# A fitted model's guesses for known or invented materials (not calculations)

| Formula | Space group | Method | Result |
|---|---|---|---|
| monoclinic Ba4ClF2H10NaO18(011) surface | No. 14 | ML-r2SCAN | surface energy 0.31 J/m² |
| monoclinic FeLi2NaO7PZr | No. 4 | ML-r²SCAN+U | estimated electronic band gap 3.00 eV |